Estimates from a network trained on simulations for known or invented materials:

ML-r2SCAN+rVV10 with HSE06 band edges predicts that P4/mbm RbAlF4(001) on P63mc AlN(10-10) has a valence-band offset (RbAlF4 minus AlN) of -0.95 eV. ML-r2SCAN+rVV10 with HSE06 band edges predicts that a cubic BaF2(110)/tetragonal PbTiO3(100) stack has a valence-band offset (BaF2 minus PbTiO3) of -3.56 eV. ML-r2SCAN+rVV10 with HSE06 band edges predicts that a cubic CaS(100)/InSe(0001) (P-6m2) stack has a valence-band offset (CaS minus InSe) of 0.19 eV. ML-r2SCAN+rVV10 with HSE06 band edges predicts that a tetragonal Ba2PbO4(001)/monoclinic Ga2O3(100) stack, coincidence cell 2 has a valence-band offset (Ba2PbO4 minus Ga2O3) of 0.81 eV. ML-r2SCAN+rVV10 with HSE06 band edges gives a ferroelectric orthorhombic HfO2(110)/orthorhombic RuAs2(010) stack a valence-band offset (HfO2 minus RuAs2) of -2.82 eV. ML-r2SCAN+rVV10 with HSE06 band edges predicts that a tetragonal TmOI(001)/orthorhombic Pb2OClF(010) stack (remark: 4f levels left out) has a valence-band offset (TmOI minus Pb2OClF) of 0.46 eV. ML-r2SCAN+rVV10 with HSE06 band edges gives F-43m BeS(110) on Cmce BaSiN2(010) a valence-band offset (BeS minus BaSiN2) of -3.17 eV. ML-r2SCAN+rVV10 with HSE06 band edges predicts that a tetragonal CuGaSe2(101)/rhombohedral TlErS2(0001) stack (remark: 4f levels left out) has a valence-band offset (CuGaSe2 minus TlErS2) of -0.89 eV.